1. K6UO6 (R-3), at 300 K: ML-r2SCAN isotopically pure lattice thermal conductivity 1.95 W/(m K)
2. hexagonal copper calcium cadmium oxide CuCa2CdO4 (P6_3, no. 173): ML-r2SCAN mean lattice thermal conductivity with one isotope of each element at 300 K by the Boltzmann equation in r2SCAN 4.0 W/(m K)
3. orthorhombic Al2SiO4F2 (Pnma, no. 62): ML-r2SCAN mean lattice thermal conductivity with one isotope of each element at 300 K by the Boltzmann equation in r2SCAN 25.7 W/(m K)
4. monoclinic Tl4In8SnSi2Te19 (C2, no. 5), temperature: 300: ML-r2SCAN+rVV10 mean lattice thermal conductivity with one isotope of each element at 300 K by the Boltzmann equation in r2SCAN 0.244 W/(m K)
5. tetragonal zinc manganese oxide ZnMn3O4 (I-42m, no. 121), temp. 300 K: ML-r2SCAN isotopically pure lattice thermal conductivity 20.3 W/(m K)
6. RbLaMnWO6 (P21), at 300 K: ML-r2SCAN+U isotopically pure lattice thermal conductivity 2.38 W/(m K)
7. SrHBr (P4/nmm), at 300 K: ML-r2SCAN+rVV10 isotopically pure lattice thermal conductivity 3.6 W/(m K)
8. monoclinic ordered K0.5Na0.5NiO2 (P2_1/c, no. 14), temperature: 300: ML-r2SCAN mean lattice thermal conductivity with one isotope of each element at 300 K by the Boltzmann equation in r2SCAN 7.2 W/(m K)
9. AgAlS2 (Cmc21), at 300 K: ML-r2SCAN isotopically pure lattice thermal conductivity 1.03 W/(m K)
10. cubic radium aluminum tantalum oxide Ra2AlTaO6 (Fm-3m, no. 225), temperature: 300: ML-r2SCAN mean lattice thermal conductivity with one isotope of each element at 300 K by the Boltzmann equation in r2SCAN 8.0 W/(m K)
11. LiLa(CO3)2 (C2/c), at 300 K: ML-r2SCAN isotopically pure lattice thermal conductivity 2.41 W/(m K)
12. orthorhombic HgCd2Te2S (Cmc2_1, no. 36): ML-r2SCAN+rVV10 mean lattice thermal conductivity with one isotope of each element at 300 K by the Boltzmann equation in r2SCAN 0.77 W/(m K)
13. orthorhombic Cs4BeCdGe2O8 (Fddd, no. 70), temperature: 300: ML-r2SCAN+rVV10 mean lattice thermal conductivity with one isotope of each element at 300 K by the Boltzmann equation in r2SCAN 0.87 W/(m K)
14. rhombohedral praseodymium tin oxide PrSnO (R-3m, no. 166), temperature: 300: ML-r2SCAN mean lattice thermal conductivity with one isotope of each element at 300 K by the Boltzmann equation in r2SCAN 4.9 W/(m K)
15. monoclinic MgNiGeO4 (Pm, no. 6), temp. 300 K: ML-r2SCAN+U isotopically pure lattice thermal conductivity 21.7 W/(m K)
16. triclinic KSr3InSe2S6O6 (P-1, no. 2), temp. 300 K: ML-r2SCAN isotopically pure lattice thermal conductivity 0.80 W/(m K)
17. monoclinic La2OTe2 (P2_1/c, no. 14), temp. 300 K: ML-r2SCAN isotopically pure lattice thermal conductivity 1.96 W/(m K)
18. cubic magnesium germanide (Fm-3m, no. 225): ML-r2SCAN mean lattice thermal conductivity with one isotope of each element at 300 K by the Boltzmann equation in r2SCAN 11.0 W/(m K)
19. monoclinic lithium strontium lutetium sulfide LiSrLuS3 (C2/m, no. 12): ML-r2SCAN mean lattice thermal conductivity with one isotope of each element at 300 K by the Boltzmann equation in r2SCAN 2.94 W/(m K)
20. cubic strontium aluminum oxide Sr4Al6O13 (I-43m, no. 217), temperature: 300: ML-r2SCAN mean lattice thermal conductivity with one isotope of each element at 300 K by the Boltzmann equation in r2SCAN 2.96 W/(m K)
21. monoclinic silver fluoride (P2_1/m, no. 11), temp. 300 K: ML-r2SCAN+rVV10 isotopically pure lattice thermal conductivity 2.03 W/(m K)
22. tetragonal magnesium tin telluride Mg2SnTe4 (P-42m, no. 111), temp. 300 K: ML-r2SCAN+rVV10 isotopically pure lattice thermal conductivity 3.22 W/(m K)
23. tetragonal magnesium nickel oxide MgNi3O4 (I4/mmm, no. 139), temp. 300 K: ML-r2SCAN+U isotopically pure lattice thermal conductivity 43 W/(m K)
24. triclinic lithium tetramolybdate (P-1, no. 2), temp. 300 K: ML-r2SCAN isotopically pure lattice thermal conductivity 1.68 W/(m K)